ML-r2SCAN with HSE06 band edges gives a PdGa contact on 6H-SiC(0001) (remark: this method failed a lab check) an E_c − E_F at the interface of 1.4 eV.

ML-r2SCAN+rVV10 with HSE06 band edges gives monolayer TiS3 on WSi2(110) (remark: this method failed a lab check) an E_c − E_F at the interface of 0.1 eV.

ML-r2SCANh gives Pb3TiO5 (space group P21, no. 4) (remark: without LO-TO splitting) a highest Γ-point phonon frequency of 780 cm^-1.

ML-HSE06 predicts that the point defect V_B in Ba3BN3 (space group Cmcm, no. 63) (remark: further charges may be stable) has a (0/+1) level relative to the valence band maximum of 1.0 eV.